Values estimated by a neural network for materials that may not exist (not calculations):

formula & symmetry & system & functional & remark & result \\
\hline
Hg2GeSiP4 & I-4 & germanium-on-mercury antisite (Ge_{Hg}), at the defect's most favorable μ limit & ML-r2SCAN+rVV10 with HSE06 band edges & further charges may be stable & midgap formation energy 0.91 eV \\
Sr10Zn5Mo3W2O30 & I-4m2 & Zn vacancy, in the growth that favours it most & ML-r2SCAN with HSE06 band edges & further charges may be stable & midgap formation energy 1.83 eV \\
zirconium titanium tin sulfide Zr3TiSn12S32 & R-3m & zirconium vacancy (V_{Zr}), at the defect's most favorable μ limit & ML-r2SCAN+rVV10 with HSE06 band edges & further charges may be stable & midgap formation energy 2.29 eV \\
bismuth copper sulfide Bi4Cu4S9 & Pnma & iron atom occupying a sulfur lattice site (Fe_{S}), at the defect's most favorable μ limit & ML-r2SCAN with HSE06 band edges & further charges may be stable & midgap formation energy 2.00 eV \\
Ga2SiS & I-42d & nitrogen atom occupying a silicon lattice site (N_{Si}), at the defect's most favorable μ limit & ML-r2SCAN with HSE06 band edges & further charges may be stable & midgap formation energy 2.47 eV \\
cesium silver oxide CsAgO & I4/mmm & fluorine atom occupying an oxygen lattice site (F_{O}), at the defect's most favorable μ limit & ML-r2SCAN+rVV10 with HSE06 band edges & further charges may be stable & midgap formation energy 2.20 eV \\
Al2GeI8 & C2/m & silicon atom occupying an aluminum lattice site (Si_{Al}) & an ML model of the study of a defect (r2SCAN+rVV10, against HSE06's band edges, with one trapped carrier's self-interaction removed) & further charges may be stable & ΔHf of the defect at EF = E_VBM + Eg/2 in its most favorable growth limit 0.99 eV \\
Tm3B5O12 & Pmna & carbon atom occupying an oxygen lattice site (C_{O}), at the defect's most favorable μ limit & ML-r2SCAN with HSE06 band edges & further charges may be stable & midgap formation energy 4.28 eV \\
CaNbF7 & Pa-3 & Ge on F's site, in the growth that favours it most & ML-r2SCAN with HSE06 band edges & further charges may be stable & midgap formation energy 1.67 eV \\
yttrium copper zinc arsenide YCuZnAs2 & P3m1 & zinc-on-yttrium antisite (Zn_{Y}), at the defect's most favorable μ limit & ML-r2SCAN with HSE06 band edges & further charges may be stable & midgap formation energy 0.49 eV \\
Sb2S15 & C2/c & antimony-on-sulfur antisite (Sb_{S}) & an ML model of the study of a defect (r2SCAN+rVV10, against HSE06's band edges) & further charges may be stable & ΔHf of the defect at EF = E_VBM + Eg/2 in its most favorable growth limit 1.58 eV \\
BeCu2SiSe4 & I-4 & tungsten atom occupying a silicon lattice site (W_{Si}), at the defect's most favorable μ limit & ML-r2SCAN+rVV10 with HSE06 band edges & further charges may be stable & midgap formation energy 2.11 eV \\
rubidium yttrium molybdenum oxide RbYMo2O8 & P1 & rubidium vacancy (V_{Rb}), at the defect's most favorable μ limit & ML-r2SCAN with HSE06 band edges & further charges may be stable & midgap formation energy 0.91 eV \\
yttrium terbium selenide YTb3Se6 & P2_1/m & strontium atom occupying an yttrium lattice site (Sr_{Y}), at the defect's most favorable μ limit & ML-r2SCAN with HSE06 band edges & further charges may be stable & midgap formation energy 0.34 eV \\
barium manganese oxide Ba9Mn7O20 & C2/c & carbon atom occupying an oxygen lattice site (C_{O}), at the defect's most favorable μ limit & ML-r2SCAN with HSE06 band edges & further charges may be stable & midgap formation energy 4.93 eV \\
alpha-W2La2O9 & - & manganese atom occupying a lanthanum lattice site (Mn_{La}), at the defect's most favorable μ limit & ML-r2SCAN with HSE06 band edges & further charges may be stable & midgap formation energy 1.63 eV \\